ML-r2SCAN gives Nb2CuSi2 (Immm, #71) a single-crystal elastic constant C13 of 123 GPa. ML-r2SCAN predicts that SrY3Al8 (R3m) has a single-crystal elastic constant C13 of 40 GPa. ML-r2SCAN predicts that Y4Se3S (P4/nmm) has a single-crystal elastic constant C13 of 47 GPa. ML-r2SCAN gives ScHfPt2Ge4 (Amm2) a single-crystal elastic constant C13 of 103 GPa. ML-r2SCAN predicts that Ho2Co2Ga (Immm) has a single-crystal elastic constant C13 of 70 GPa. ML-r2SCAN gives Hf2W3Co (C2/m) a single-crystal elastic constant C13 of 152 GPa. ML-r2SCAN+rVV10 gives CuAs2Se (P3m1, #156) a single-crystal elastic constant C13 of 35 GPa. ML-r2SCAN gives La2Pd4InSn (P-3m1) a single-crystal elastic constant C13 of 62 GPa. ML-r2SCAN gives Sr3Cu2Pd2Pt2 (C2/m, #12) a single-crystal elastic constant C13 of 44 GPa. ML-r2SCAN+rVV10 gives GeTeCo (C2/m) a single-crystal elastic constant C13 of 35 GPa. ML-r2SCAN gives BaPt2InSb (P21/m, #11) a single-crystal elastic constant C13 of 74 GPa. ML-r2SCAN+rVV10 gives Ba7Sr7Sn3As18 (P-6m2, #187) a single-crystal elastic constant C13 of 25 GPa. ML-r2SCAN predicts that LaAgSi (Imm2, #44) has a single-crystal elastic constant C13 of 54 GPa. ML-r2SCAN predicts that TaZnAl2 (I4/mmm) has a single-crystal elastic constant C13 of 76 GPa. ML-r2SCAN+rVV10 and r2SCAN predicts that Ca4PbS5 (I4, #79) has a single-crystal elastic constant C13 of 29 GPa. ML-r2SCAN gives Pd6PtMn (P4/mmm) a single-crystal elastic constant C13 of 159 GPa. ML-r2SCAN gives BaRu2As2 (I4/mmm, #139) a single-crystal elastic constant C13 of 56 GPa. ML-r2SCAN gives Ba3Ga5NiAgRu (P-1, #2) a single-crystal elastic constant C13 of 28 GPa. ML-r2SCAN gives NbPt6Zn (P4/mmm, #123) a single-crystal elastic constant C13 of 204 GPa. ML-PBEsol+U predicts that Yb6Ru3O14 (P3) has a single-crystal elastic constant C13 of 111 GPa. ML-r2SCAN predicts that Ca2RhSi2 (C2/m, #12) has a single-crystal elastic constant C13 of 38 GPa. ML-r2SCAN predicts that Ag3Ba4Au4 (P-1, #2) has a single-crystal elastic constant C13 of 27 GPa. ML-r2SCAN gives ZnIr6Al5 (Immm, #71) a single-crystal elastic constant C13 of 152 GPa. ML-r2SCAN gives WFe8 (I4/mmm, #139) a single-crystal elastic constant C13 of 153 GPa. ML-r2SCAN predicts that ZrTi7Ag4O8 (P4/n) has a single-crystal elastic constant C13 of 106 GPa. ML-r2SCAN gives Eu4Au3Ge (I4/mmm, #139) a single-crystal elastic constant C13 of 39 GPa. ML-PBEsol+U predicts that TaNb3Se8 (P-6m2, #187) has a single-crystal elastic constant C13 of 11 GPa. ML-r2SCAN gives Y3Mg3Al6Co8Au4 (P-31m, #162) a single-crystal elastic constant C13 of 59 GPa. ML-r2SCAN predicts that NdOs2B2 (Fddd) has a single-crystal elastic constant C13 of 170 GPa. ML-r2SCAN predicts that SrAg(SeO3)2 (C2/c, #15) has a single-crystal elastic constant C13 of 31 GPa. ML-r2SCAN predicts that MnPd7 (P4/mmm, #123) has a single-crystal elastic constant C13 of 149 GPa. ML-r2SCAN gives UAsTe (I4/mmm, #139) a single-crystal elastic constant C13 of 43 GPa.